{"compound": "TiRe on CdZnTe2(001)", "method": "ML-r2SCAN with HSE06 band edges", "remark": "this method failed a lab check", "n-type SBH [eV]": 0.78}